Estimated by a model fitted to DFT

Formula & Method & Remark & Result \\
\hline
C40-type NbSi$_2$(11$\bar{2}$1)/TiN(001) interface & ML-predicted r2SCAN+rVV10 & this method has passed no lab check, and failed one on pairs that react & work of separation (WoS) 2.3 J/m2 \\
InGaO$_3$(11$\bar{2}$0)/rhombohedral BaTiO$_3$(11$\bar{2}$0) stack & ML-predicted r2SCAN+rVV10 & - & work of interfacial separation 1.5 J/m2 \\
LaMg$_2$(100)/Ir(100) stack & ML-predicted r2SCAN+rVV10 & - & work of interfacial separation 4.4 J/m2 \\
P42/mnm MgSb2O6(100) on Fm-3m CaO(100) & ML-predicted r2SCAN+rVV10 & - & work of interfacial separation 0.7 J/m2 \\
Zr$_3$Al$_3$C$_5$(0001)/AlInAs$_2$(100) [zincblende (110)] stack & ML-predicted r2SCAN+rVV10 & this method failed a lab check: work of separation & work of interfacial separation 1.7 J/m2 \\
In(110)/Mo$_3$Si(110) stack & ML-predicted r2SCAN+rVV10 & - & work of interfacial separation 3.2 J/m2 \\
ThN(111)/PdCu$_3$(110) stack & ML-predicted r2SCAN+rVV10 & - & work of interfacial separation 3.7 J/m2 \\
Al(110)/BaSiF$_6$(10$\bar{1}$0) stack & ML-predicted r2SCAN+rVV10 & this method failed a lab check: work of separation & work of interfacial separation 0.2 J/m2 \\
Nb(110) on ZnO(11−20) (wurtzite structure) & ML-predicted r2SCAN+rVV10 & this method failed a lab check: a work of adhesion's change between two substrates & work of separation (WoS) 2.5 J/m2 \\
WSi$_2$(110)/hexagonal MoTe$_2$(0001) stack & ML-predicted r2SCAN+rVV10 & this method failed a lab check: work of separation & work of interfacial separation 0.8 J/m2 \\
Fd-3m HfMo2(111) on Fm-3m Cu(110) & ML-predicted r2SCAN+rVV10 & - & work of interfacial separation 3.9 J/m2 \\
VRh$_3$(100)/K$_2$HgO$_2$(001) stack & ML-predicted r2SCAN+rVV10 & this method failed a lab check: work of separation & work of interfacial separation 0.6 J/m2 \\